Neural-network predictions for real and hypothetical materials

We ran ML-r2SCAN+rVV10 with HSE06 band edges on antisite barium on the calcium sublattice in BaCa₅S₆ (C2/m) (at the defect's most favorable μ limit) (remark: further charges may be stable) and found that its formation energy with Fermi level at valence band top (charge 0) is 0.41 eV.
When BiRhWO6 (P-31c) is calculated with ML-r²SCAN, the electron polaron binding is 97 meV.